Estimated by a model fitted to DFT

| compound | theory | remark | result |
|---|---|---|---|
| Pm-3m Ba3SnO(110) on P4/mmm CoPt(101) | estimated r²SCAN+rVV10 | - | separation work 1.42 J m⁻² |
| P-3m1 BaMg2Sb2(0001) on P-3m1 PtS2(0001) | estimated r²SCAN+rVV10 | - | separation work 0.56 J m⁻² |
| P212121 BaGeO3(001) on Ibam SiSe2(100) | estimated r²SCAN+rVV10 | - | separation work 0.21 J m⁻² |
| Ca(111) in contact with ZnO(10−10) | estimated r²SCAN+rVV10 | this method failed a lab check: a work of adhesion's change between two substrates | ideal work of separation (W<sub>sep</sub>) 1.77 J m⁻² |